- SrGa2O4 (space group Imma): ML-r2SCAN vibrational free energy (50 K) 63 meV/atom
- cubic CaSe(100)/trigonal SrMg2N2(0001): ML-r²SCAN+rVV10 with HSE06 band edges conduction offset (film less substrate) -0.8 eV
- Co4Ni2C (space group Fd-3m, #227): ML-r2SCAN daylight through a 10 nm film 21 %
- Hf2ZrPt2AuZn3 (space group Amm2, #38): ML-r2SCAN reflectance (633 nm) 56 %